Task: estimate the ML-HSE06 with spin–orbit coupling result for In0.4375Ga0.5625As0.75P0.25/Si0.90625Sn0.09375 on GaAs(001) (remark: this method failed a lab check).
Answer: electron barrier from In$_{0.4375}$Ga$_{0.5625}$As$_{0.75}$P$_{0.25}$ into Si$_{0.90625}$Sn$_{0.09375}$ -0.20 eV